Estimates, from a fitted model

For each compound: ML-estimated static dielectric constant; ML-estimated bulk modulus [GPa]
MgBi2C2O8: 26 82
LaAgMoWO8: 14 85
Ga4Ge2Pb3O16: 14 134
Ba2Cu3CO7: 11 74
NaGaSiO4: 6.4 60
LuHoO3: 19 161
CaLaAlO4 (No. 139): 20 151
Y0.995Ce0.005VO4: 10 133
Ba4Ti5W3O20: 41 125
LiEu2Ta2ReO12: 23 131
Co3Bi2PtSe8: 25 62
Cd2Fe7Ni3Ge6O26: 14 173
PbSn0.32Zr0.68Se3: 75 36.8
BiNbCu0.007Co0.0015V0.0045O4.022: 50 94
EuGa7O12: 15 187
melilite Sr2FeSi2O7: 9 101
Mg4Sb2O9: 9 153
Sn3Pb5O11 (P-6): 24 58
LiLaMo2S8: 12 39.5
Ca0.6Sr0.4MnO3: 37 171
SeF6: 3.6 6.9
SmCrTe3: 20 56
Co2GeMn3O10: 13 144
Sr6Y2Ti4O17: 70 141
BaS0.9Se0.1: 12 46.3
AgBiMoW0.91Te0.09O8: 28 79
Zn2SiS4: 8 60
Sr3LiTaO6: 18 96
BaGd2MgO5: 21 121
ClNb5Nd2O19Ti2: 40 127
K0.61Bi1.39O3: 20 68
EuMoSbO6: 21 85